* Na$_{2}$Zn$_{2}$O$_{3}$ [P2$_{1}$/c]: ML-HSE06, on the structure from r²SCAN electronic permittivity in HSE06 3.25
* LiCaFeN$_{2}$ [P3m1]: ML-DFT-r2SCAN electronic permittivity by r2SCAN 8.00
* Ca2FeNO6 [Fm-3m]: ML-r²SCAN+U and HSE06 electronic permittivity 4.42
* BaMo$_{2}$(P$_{2}$O$_{7}$)$_{2}$ [C2/c]: ML-r²SCAN+U and HSE06 electronic permittivity 2.94
* Bi$_{2}$O$_{2}$FCl [P4mm]: ML-DFT-r2SCAN electronic permittivity by r2SCAN 5.01
* NiTiGe$_{2}$O$_{7}$ [C2]: ML-DFT-r2SCAN electronic permittivity 4.33
* Na$_{2}$WN$_{2}$O$_{6}$ [R$\bar{3}$m]: ML-DFT-r2SCAN electronic permittivity by r2SCAN 3.08
* Ba$_{2}$MgIrO$_{6}$ [Fm$\bar{3}$m]: ML-DFT-HSE06 electronic permittivity 5.22